Pd$_6$NiMo in P4/mmm was studied in ML-DFT-r2SCAN, where its ρλ product along the best axis equals 15 ×10⁻¹⁶ Ω m².
Within ML-DFT-r2SCAN, Ru2Rh4IrPt2 in C2/m is found to have a ρλ product along the best axis of 5.5 ×10⁻¹⁶ Ω m².
Within ML-DFT-r2SCAN, GaZn$_4$Cu$_3$La$_2$ in P$\bar{4}$m2 is found to have a ρλ product along the best axis of 11 ×10⁻¹⁶ Ω m².
GaRh$_2$SrGe in P4/nmm was studied in ML-DFT-r2SCAN, where its ρλ product along the best axis equals 15 ×10⁻¹⁶ Ω m².
Within ML-DFT-r2SCAN, Na4Pd2P4H in P4/mnc is found to have a ρλ product along the best axis of 23 ×10⁻¹⁶ Ω m².
Ag$_7$Ca$_3$Ge$_4$ in Imm2 was studied in ML-DFT-r2SCAN, where its ρλ product along the best axis equals 18 ×10⁻¹⁶ Ω m².
Within ML-DFT-r2SCAN, CrSrC in P2/m is found to have a ρλ product along the best axis of 19 ×10⁻¹⁶ Ω m².
Within ML-DFT-r2SCAN, RhSr$_2$Se$_3$ in P2$_1$/c is found to have a ρλ product along the best axis of 33 ×10⁻¹⁶ Ω m².
Ir$_4$Mg$_8$Ca in I4/mmm was studied in ML-DFT-r2SCAN, where its ρλ product along the best axis equals 15 ×10⁻¹⁶ Ω m².
Within ML-DFT-r2SCAN, InRh$_4$As$_3$ in Imm2 is found to have a ρλ product along the best axis of 18 ×10⁻¹⁶ Ω m².
Within ML-DFT-r2SCAN, Sn$_4$PtIrCa$_2$ in Amm2 is found to have a ρλ product along the best axis of 17 ×10⁻¹⁶ Ω m².
Within ML-r²SCAN+rVV10, Zn$_2$CuRhTi$_4$ in P$\bar{6}$m2 is found to have a ρλ product along the best axis of 16 ×10⁻¹⁶ Ω m².
Within ML-DFT-r2SCAN, Sn$_4$Pd$_2$CaSr in Amm2 is found to have a ρλ product along the best axis of 17 ×10⁻¹⁶ Ω m².
CuPd$_7$Ge$_2$ in I4/mmm was studied in ML-DFT-r2SCAN, where its ρλ product along the best axis equals 14 ×10⁻¹⁶ Ω m².
Within ML-DFT-r2SCAN, Ga$_6$PdSr in P4/mmm is found to have a ρλ product along the best axis of 13 ×10⁻¹⁶ Ω m².
Within ML-DFT-r2SCAN, Ga2SnPdRh2 in Pnma is found to have a ρλ product along the best axis of 13 ×10⁻¹⁶ Ω m².